To the reader: each result here is what a machine-learned model estimates the named functional would give, not a calculation or measurement. Some random noise has been added.

Entry for Sb occupying one Si site at the buried interface of Sn-covered Si(111) (remark: an idealized interface): estimated r2SCAN interface segregation energy (referenced to the dopant inside the semiconductor, negative if the best interface site attracts it) = -0.7 eV.
The entry for Ge on a host lattice site at the interface that Si(001) forms with NiGe (MnP type) (remark: an idealized interface) records the estimated r2SCAN segregation energy (minimum dopant energy over interface sites minus its energy within the semiconductor) as about 0.30 eV.
Entry for the Zr_i defect at the interface of amorphous Sc0.9Hf0.1O1.55 on Si(001) (remark: an idealized interface; a learned potential made the glass): estimated r2SCAN interface segregation energy (referenced to the dopant inside the semiconductor, negative if the best interface site attracts it) = about -2.72 eV.
For reference, the estimated r2SCAN segregation energy (negative when the best interface site is more stable than a site inside the semiconductor) for an extra Ti atom between lattice sites at the interface of SiGe(110) with an overlayer of Tl (remark: an idealized interface) is about -1.6 eV.
Checked the estimated r2SCAN bulk-to-interface segregation energy for the RhGa/Si(001) interface with an interstitial Li atom (remark: an idealized interface) and got -1.2 eV.
Result for the WB/Si(001) interface with P substituting for Si (remark: an idealized interface), estimated r2SCAN level, segregation energy: about -1.2 eV.
Estimated r2SCAN puts the dopant segregation energy for an interstitial C atom sitting between the ScGe film and the Ge(111) surface (remark: an idealized interface) at -2.4 eV.
Entry for a single Sc interstitial where Ca (fcc) meets Si(001) (remark: an idealized interface): estimated r2SCAN interfacial segregation energy (energy at the preferred interface site, taking the semiconductor interior as zero) = -0.92 eV.
Question: For an extra Sc atom between lattice sites at the junction of CaGe and Si(110) (remark: an idealized interface), what is the segregation energy (dopant energy at the best interface site minus that inside the semiconductor) in estimated r2SCAN? Answer: -1.46 eV.
